Calculated results with some random noise added

Crystal, Space group, System, Method, Remark, Result
HfZrO4, Pc, "W–N complex (W(Hf)–N(O)), ordered alloy", approximate DFT-HSE06, the host may rearrange around N_O–W_Hf(+7); N_O–W_Hf(+7) may not be converged; N_O–W_Hf(+5) may not be converged; a level of N_O–W_Hf may be missing, (+5/+7) level relative to the valence band maximum 0.68 eV
alpha-quartz SiO2, P3221, P–P complex (P(Si)–P(Si)), approximate DFT-HSE06, the host may rearrange around P_Si–P_Si(0), (0/+2) level relative to the valence band maximum 3.71 eV
LaAlO3, R-3c, "In migration by the interstitial mechanism, rhombohedral, charge +3", approximate DFT-r2SCAN, "The lowest form distorts the whole of the smaller supercell, so paths through it had only the larger one's lighter search", 3D migration barrier 0.77 eV
bixbyite Y2O3, -, "diffusion of interstitial Ta, charge state +2, unpaired electrons: 3", approximate DFT-r2SCAN, "If the spin changes on the way, to 1 unpaired electrons, the barrier in r2SCAN could be as low as 2.12 eV; If the spin changes on the way, to 1 unpaired electrons, the barrier in HSE06 could be as low as 2.26 eV", 3D migration barrier 1.98 eV
rock salt MgO, -, Sc–Li complex (Sc(Mg)–Li(Mg)), approximate DFT-HSE06, -, binding energy E_b for Li(Mg)^-1 + Sc(Mg)^+1 ⇌ (Li(Mg)–Sc(Mg))^0 (positive = bound) 0.62 eV
hcp Co, -, diffusion of interstitial He, approximate DFT-r2SCAN, -, 3D migration barrier 0.07 eV
rutile TiO2, -, "diffusion of interstitial Cu, charge state +1", approximate DFT-r2SCAN, -, migration barrier height along [0 0 1] 0.05 eV
bcc Mo, -, V(Mo)-mediated Zr(Mo) diffusion, approximate DFT-r2SCAN, -, 3D migration barrier 1.81 eV